The following values are all machine-learning estimates of the named functional's results, rather than calculations or measurements. Some random noise has been added.

Modelling a layer of Sr(001) on a substrate of ZrN(110) with N at an areal density of 12.8 nm^-2 sandwiched between them (remark: this method has passed no lab check, and failed one on pairs that react) with ML-predicted r2SCAN+rVV10, one finds that the film-substrate work of separation (including relaxation, with the impurity remaining on the surface where it is more stable) is 3.0 J/m².
What does ML-predicted r2SCAN+rVV10 give for the relaxed film-substrate work of separation of In(101) on YF3(010) with an amount of Mg equivalent to 1.00 ML where the two meet (remark: this method failed a lab check: a work of adhesion's change between two substrates)? 0.6 J/m².
The ML-predicted r2SCAN+rVV10 interfacial work of separation (both surfaces relaxed, impurity retained by the one that binds it more strongly) for In(101) on Al-terminated Ti2AlN(0001) with H impurities at 1.2e15 cm⁻² where the two meet (remark: this method has passed no lab check, and failed one on pairs that react) is 0.8 J/m².
Applied to TiAl(101) in contact with polar orthorhombic hafnia-type ZrO2(210) across an interface containing 12.1 atoms of O per square nanometre (remark: this method failed a lab check: a work of adhesion's change between two substrates), ML-predicted r2SCAN+rVV10 gives the work of separation as about 1.52 J/m².
Applied to the Ag(111)/YB6(111) boundary decorated with Ti at 6.9 atoms per nm² (remark: this method has passed no lab check, and failed one on pairs that react), ML-predicted r2SCAN+rVV10 gives the relaxed adhesion energy (work per area to split the interface, minimized over which surface keeps the impurity) as 2.6 J/m².
For the relaxed work of adhesion of the Al(111)/SrF2(110) stack with N impurities at 1.3e15 cm⁻² between the layers (remark: this method failed a lab check: a work of adhesion's change between two substrates), ML-predicted r2SCAN+rVV10 yields 0.5 J/m².
For Ta(110) on bixbyite-type In2O3(110) with 8.3 atoms of S per square nanometre where the two meet (remark: not checked against measurements), the relaxed separation work (lower of the values for leaving the impurity on the film or on the substrate) at the ML-predicted r2SCAN level of theory is about 0.9 J/m².
Density functional theory with ML-predicted r2SCAN puts the relaxed film-substrate work of separation for an interface holding N impurities at 8.1e14 cm⁻² between Tl(0001) and PtCoO2(11-20) (remark: not checked against measurements) at about 0.04 J/m².
With exchange and correlation described by ML-predicted r2SCAN+rVV10, the work of separation for Ag(001)/Ta-terminated Ta2AlC(0001) with an amount of N equivalent to 0.82 ML between film and substrate (remark: this method has passed no lab check, and failed one on pairs that react) is about 1.7 J/m².
[ML-predicted r2SCAN+rVV10] The relaxed work of adhesion for the V(110)/YOF(0001) stack with O at a dose of 4.0e14 cm^-2 between the layers (remark: this method failed a lab check: a work of adhesion's change between two substrates) is about 0.66 J/m².
The work of separation after relaxation that ML-predicted r2SCAN+rVV10 assigns to baddeleyite-type ZrO2(-111) covered first with S impurities at 1.1e15 cm⁻² and then with Co(0001) (remark: this method failed a lab check: a work of adhesion's change between two substrates) is about 0.3 J/m².
According to ML-predicted r2SCAN, the work of separation after relaxation for an overlayer of Cu(111) on Ti-terminated Ti2SC(0001) with 1.3e15 atoms/cm² of C at the buried interface (remark: not checked against measurements) equals 1.74 J/m².
Q: What is the ML-predicted r2SCAN relaxed interfacial work of separation for Cu(001)/B-terminated TaB2(0001) with C at a dose of 8.3e14 cm^-2 between film and substrate (remark: not checked against measurements)? A: 1.3 J/m².
With ML-predicted r2SCAN+rVV10, the relaxed work of separation for Ni(001) on LiTaO3(11-20) with 1.1e15 atoms/cm² of S where the two meet (remark: this method failed a lab check: a work of adhesion's change between two substrates) is about 0.6 J/m².
Based on ML-predicted r2SCAN+rVV10, the relaxed separation work (lower of the values for leaving the impurity on the film or on the substrate) for Mo(110) on N-terminated Ta2N(11-21) with an amount of H equivalent to 0.88 ML trapped beneath the film (remark: this method has passed no lab check, and failed one on pairs that react) is estimated at 2.07 J/m².
